Estimates, from a fitted model

Columns: ML-estimated thermal conductivity k [W/m·K]; ML-estimated heat of formation [eV/atom]; ML-estimated linear thermal expansivity [ppm/K]
TiS₂Cl₁₂ (#43) 1.00 -0.79 30.5
Zr₂Fe₂O₇ 5.6 -2.81 7.9
NbCu3S3.5Se0.5 2.84 -0.70 11.3
Cs3AgTe2 (P21/c) 0.55 -1.00 30.5
SbScS₂ 24.9 -1.39 11.8
NbCu3Se0.39S3.61 2.97 -0.70 11.4
K2V2P2S11 1.34 -0.81 22.9
Rh₃Sb₂Au₂ 12.6 -0.28 11.5
GaMo₂P₅ 9.0 -0.51 7.9
Sc₀.₃Ga₀.₇P 7.6 -0.74 6.4
Sr₃AlSb₄As 0.92 -0.88 15.3
EuPSe₄ 1.47 -0.93 14.4
SrTl₂SnTe₄ 0.407 -0.67 17.5
LaCo₄P₁₂ 9.0 -0.60 8.6
Er₃.₈Ca₁.₂Ge₄ 7.8 -0.88 12.7
LiCdAs 4.37 -0.55 17.9
V₀.₉₈Hf₀.₀₂Pd₃ 29.1 -0.19 12.7
KScTe2 1.91 -1.44 19.3
In0.94Rh0.06Br 0.498 -0.73 28.5
Mg₂Ge₀.₁₂Si₀.₈₈ (#225) 4.45 -0.24 13.3
Al₀.₉₃B₀.₀₇N 19.2 -1.59 4.6
KMgSn 1.70 -0.32 28.8
Ba₂CuMoO₆ 2.31 -2.43 11.5
La₄GeS₇ 1.01 -2.08 12.7